These calculated values have been blurred a little, so none is exact

zinc-blende ZnTe, Li_int in the +1 charge state by approximate r2SCAN => diffusion barrier (in all three dimensions) 0.64 eV
BAs (F-43m), 0 state of diffusing C interstitials, zinc-blende, unpaired electrons: 2 by approximate r2SCAN (remark: If the spin changes on the way, to 0 unpaired electrons, the barrier in r2SCAN could be as low as 0.84 eV; If the spin changes on the way, to 0 unpaired electrons, the barrier in HSE06 could be as low as 0.78 eV) => migration barrier (in all three dimensions) 0.45 eV
BeO, Fe_int in charge state 0, wurtzite, unpaired electrons: 2 by approximate HSE06 => migration barrier (within the (0 0 1) plane) 0.55 eV
ZnO, diffusing F interstitials with charge -1, wurtzite by approximate HSE06 => migration barrier (within the (0 0 1) plane) 0.8 eV
zinc-blende ZnSe, Mo interstitial [+3], unpaired electrons: 3 by approximate r2SCAN => migration enthalpy (in all three dimensions) 1.27 eV
LiTaO3 (R3c), +4 state of the interstitial Zr atom, rhombohedral by approximate HSE06 (remark: The r2SCAN search in the smaller supercell gave a path whose top lies 0.2 eV above this path's highest saddle in that same cell; In r2SCAN the search met a form with two or more host atoms on other elements' sites, 1.7 eV under the path's top) => long-range migration barrier (in all three dimensions) 4.15 eV
ZrSiO4, interstitial In atom [+3], zircon-type by approximate r2SCAN => migration barrier (along [0 0 1]) 0.03 eV
GeO2 (P3121), vacancy-mediated N diffusion, α-quartz, on O's site, paired with a vacancy of O, charge +1 by approximate HSE06 (remark: r2SCAN's barrier changed by -0.34 eV from the smaller supercell to the larger, so it may not be converged in the cell's size; In r2SCAN a form with the empty site further from the guest, or the host further rearranged, lies up to 1.4 eV below the lowest compact form; The r2SCAN search in 243 sites also met a path whose top is at only about 2.0 eV) => long-range migration barrier (in all three dimensions) 3.02 eV
hexagonal La2O3, mobile interstitial Br with charge -1 by approximate HSE06 => rate-limiting migration barrier (within the (0 0 1) plane) 0.47 eV
WS2 (P63/mmc), +1 state of the interstitial Mo atom, bulk 2H, unpaired electrons: 5 by approximate r2SCAN (remark: r2SCAN's barrier changed by -0.10 eV from the smaller supercell to the larger, so it may not be converged in the cell's size) => migration barrier (within the (0 0 1) plane) 1.15 eV
hcp Ru, Ru-site Co with an adjacent Ru vacancy by approximate r2SCAN => long-range migration barrier (in all three dimensions) 2.19 eV
CaF2 (Fm-3m), migration of interstitial In, fluorite-type, charge +3 by approximate HSE06 (remark: r2SCAN's barrier changed by -0.52 eV from the smaller supercell to the larger, so it may not be converged in the cell's size; In r2SCAN a form with the displaced host atom further from the guest, or the host further rearranged, lies up to 0.4 eV below the lowest compact form; The lowest form's or the saddle's largest moves, in the smaller cell and then in HSE06, add up to over 0.8 Å, so HSE06's value is less sure) => hopping barrier for long-range diffusion (in all three dimensions) 2.54 eV
HfO2 (Pca21), migration of interstitial In, polar orthorhombic, charge +3 by approximate r2SCAN (remark: r2SCAN's barrier changed by +0.53 eV from the smaller supercell to the larger, so it may not be converged in the cell's size) => migration energy (along [0 0 1]) 2.37 eV
zinc-blende GaAs, interstitially diffusing C, q = 0, unpaired electrons: 2 by approximate HSE06 (remark: The search reached its limit of time before it had tried every likely hop, so a lower path is likelier than usual; If the spin changes on the way, to 0 unpaired electrons, the barrier in r2SCAN could be as low as 0.86 eV; If the spin changes on the way, to 0 unpaired electrons, the barrier in HSE06 could be as low as 0.87 eV) => kinetic barrier to long-range diffusion (in all three dimensions) 1 eV
4H-SiC, interstitially diffusing Al in the +1 charge state by approximate r2SCAN => long-range migration barrier (within the (0 0 1) plane) 1.3 eV
rhombohedral LaAlO3, Mn interstitial in charge state +2, unpaired electrons: 3 by approximate r2SCAN => migration barrier (in all three dimensions) 2.12 eV